Machine-learning estimates, not calculations

Fm-3m HoN(100)/P21/c ZrO2(110)
functional: ML-estimated r²SCAN+rVV10
work of separation: 1.39 J/m²

P4/nmm ZrS(001)/P-3m1 BaMg2As2(10-11)
functional: ML-estimated r²SCAN+rVV10
remark: this method failed a lab check: work of separation
work of separation: 0.47 J/m²

P4/mmm NbRu(111)/F-43m CdTe(110)
functional: ML-estimated r²SCAN+rVV10
remark: this method failed a lab check: work of separation
work of separation: 2.03 J/m²

Fm-3m TaN(100)/Fm-3m La(111)
functional: ML-estimated r²SCAN+rVV10
work of separation: 2.46 J/m²

I41/amd Zr9S2(001)/Im-3m Ta(110)
functional: ML-estimated r²SCAN+rVV10
work of separation: 3.97 J/m²

Pm-3m HfIr3(110) on P63/mmc PdTe(10-11)
functional: ML-estimated r²SCAN+rVV10
work of separation: 3.09 J/m²

Fd-3m LuIr2(110)/P63/mmc Cr2AlC(0001)
functional: ML-estimated r²SCAN+rVV10
work of separation: 4.71 J/m²

Zr(0001) on top of andalusite-structured Al2SiO5(001)
functional: ML-estimated r²SCAN+rVV10
remark: this method failed a lab check: a work of adhesion's change between two substrates
work of separation: 2.02 J/m²